README: all listed values are machine-learned estimates of what the stated method would give and should not be cited as calculations or measurements. Some random noise has been added.

If ML-estimated HSE is used for the Agᵢ–La_Ge pair in zinc-blende SiGe (an ordered alloy), the resulting complex binding energy (isolated defects minus complex) for neutral defects is about 2.4 eV.
Question: For Ca on Si's site next to interstitial Cr in zinc-blende SiGe (F-43m, an ordered alloy), what is the binding energy Eb (neutral pair from neutral constituents, positive means attraction) in ML-estimated HSE? Answer: 1.9 eV.
This section concerns the barium–chromium complex (Ba<sub>Ge</sub>–Cr<sub>i</sub>) in germanium, whose binding energy (positive if they attract) (between neutral defects) in ML-estimated HSE is 2.0 eV.
The ML-estimated HSE value of the sequential binding energy (energy with which the preformed neutral cluster holds one further neutral interstitial) for one W atom in an interstitial position trapped by a monovacancy with four As substituted in its first shell in silicon-I is 1.2 eV.
Our ML-estimated HSE estimate of the total association energy (energy released when the vacancy and all dopants come together, all species neutral) for a vacancy with two Be on neighbouring lattice sites in Ge is 1.7 eV.
Property: vacancy-dopant cluster binding energy (amount by which the neutral cluster lies below all its isolated neutral parts); system: a monovacancy with two Zn and one In substituted in its first shell in diamond-cubic germanium (Fd-3m); ML-estimated HSE value: 3.2 eV.
For a system consisting of Fe on Si's site next to interstitial Cu in zinc-blende SiGe (F-43m, an ordered alloy), the ML-estimated HSE binding energy of the complex (positive means attraction) for neutral defects is 1.9 eV.
[ML-estimated HSE] The association energy for neutral pair from neutral constituents (isolated defects minus complex) for a nearest-neighbor $\mathrm{Na_{Si}}$–$\mathrm{Zn_{Si}}$ pair in zinc blende Si$_{0.5}$Ge$_{0.5}$ (F$\bar{4}$3m, No. 216, an ordered alloy) is about 0.9 eV.
With ML-estimated HSE, the binding energy (positive if they attract) (between neutral defects) for substitutional Li next to an interstitial W atom ($\mathrm{Li_{Ge}}$–$\mathrm{W_{i}}$) in Ge is 2.3 eV.
ML-estimated HSE interstitial binding energy (relative to the existing neutral cluster and a distant neutral interstitial, positive if bound) for the Zn4V complex in α-Ge after capturing the Ta_i defect: about 2.7 eV.
The pair binding energy (energy released on pairing) for neutral pair from neutral constituents obtained with ML-estimated HSE for the Ca_Si-Hf_i complex in zinc-blende SiGe (an ordered alloy) is 2.5 eV.
We report the ML-estimated HSE interstitial trapping energy for the O_i defect attached to a cluster of one Ge substituted next to a vacancy in diamond cubic Si (Fd-3m) (remark: all defects neutral) as 2.79 eV.
With exchange and correlation described by ML-estimated HSE, the interstitial trapping energy for Co at an interstitial site trapped by the Se2V cluster in diamond-cubic Ge (Fd-3m, #227) (remark: all defects neutral) is 2.75 eV.
